Approximate values from a learned model for possibly hypothetical materials

Within ML-r2SCAN, Ca3Ba2O5 (P-3m1, No. 164) is found to have an electronic dielectric permittivity εel (r2SCAN meta-GGA) of 3.81.
Ga0.5625Al0.4375As/In0.25Al0.6875Ga0.0625As0.9375P0.0625 on GaAs(001) was studied in ML-HSE06 + SOC (remark: this method failed a lab check), where its conduction band lineup (In0.25Al0.6875Ga0.0625As0.9375P0.0625 measured from Ga0.5625Al0.4375As) equals -0.17 eV.
Within ML-r2SCAN+rVV10, cubic CaS(100) grown on tetragonal LaCuOSe(100) (remark: this method failed a lab check) is found to have an ideal work of separation of 0.86 J/m².
Within ML-r2SCAN+rVV10, the (100) surface of (H3O)HgCl3 (Pnma) (from the bulk band edges) is found to have an ionization potential of 7.46 eV.
Within ML-r2SCAN with HSE06 band edges, an O monovacancy in Sn3SiO8 (P3221, No. 154) (remark: further charges may be stable) is found to have an acceptor level (0/-1) above Ev of 4.13 eV.
An O monovacancy in YLaSrSe2O2 (Fmm2, No. 42) was studied in ML-r2SCAN with HSE06 band edges (remark: further charges may be stable), where its donor level (+1/0) above Ev equals 2.69 eV.
Within ML-r2SCAN, the (0001) surface of Zn5Zr (P6/mmm, No. 191) is found to have a specific surface energy of 1.37 J/m².
Within ML-RPBE, the (0001) surface of PtTi2S6 (P-3m1, No. 164) is found to have a RPBE ΔE_ads(*N) of 2.16 eV.
amorphous Si48Al41Sc11 oxide was studied in ML-HSE06 (remark: a learned potential made the glass), where its predicted band gap (tail states included) equals 5.63 eV.
the junction between La0.5Y0.5Al0.5In0.5O3 and LaAlxGa1−xO3 (x = 0.5), coherently strained to (001)-oriented KTaO3 was studied in an ML model of a dielectric-dependent hybrid + SOC (remark: this method failed a lab check), where its valence band lineup (La0.5Y0.5Al0.5In0.5O3 measured from LaAl0.5Ga0.5O3) equals -0.31 eV.
Al2NbKO6 (Pmn21, No. 31) was studied in ML-DD-r2SCANH with spin-orbit coupling, where its predicted E_gap equals 6.66 eV.
Within ML-r2SCAN+rVV10, Ho2Fr5Br4ClF6 (P2/m, No. 10) is found to have a hole mass of 4.3 m_0.
Li incorporated on the Zn sublattice in Al2ZnO4 (Fd-3m, No. 227) was studied in ML-DD-RSH-CAM (remark: further charges may be stable), where its acceptor level (0/-1) above Ev equals 2.06 eV.
Ru(0001) on ZrC(001) (rock salt structure) was studied in ML-r2SCAN+rVV10 (remark: this method failed a lab check), where its ideal work of separation equals 3.45 J/m².
The (100) surface of Co3Ga4 (I-4m2) was studied in ML-r2SCAN, where its work function φ equals 4.52 eV.
Zn3CuNi4 (P4/mmm, No. 123) was studied in ML-r2SCAN, where its plasma frequency ωp equals 5.30 eV.
Within ML-r2SCAN+rVV10 with HSE06 band edges, single-layer BiOI contacted by ZrTe2 (remark: this method failed a lab check) is found to have an n-type SBH of 0.18 eV.
Mg2Zn5Ge3Pt5 (F-43m, No. 216) was studied in ML-PBEsol, where its ΔEf equals -0.46 eV per atom.
Within ML-r2SCAN+rVV10, monolayer GaTe on Ni(111) is found to have an unrelaxed work of separation W_sep of 1.14 J/m².
FeLa5Si2O13 (P21/m, No. 11) was studied in ML-HSE06, where its predicted E_gap equals 4.22 eV.
A Zn interstitial in ZnSb2 (I4122, No. 98) was studied in an ML model of the study of a defect (r2SCAN+rVV10, against HSE06's band edges) (remark: further charges may be stable), where its E_form (mid-gap Fermi level, growth conditions favoring the defect) equals 0.55 eV.
Within ML-PBEsol, Rh8Co5Cr5 (P-31m, No. 162) is found to have an electron-phonon resistivity at 300 K of 31.7 μΩ cm.
C12H24CaN10O8 (P-1, No. 2) was studied in ML-r2SCAN+rVV10, where its ΔEf equals -0.52 eV per atom.
MoNaP2O7 (P2/m, No. 10) was studied in ML-HSE06, where its predicted E_gap equals 4.31 eV.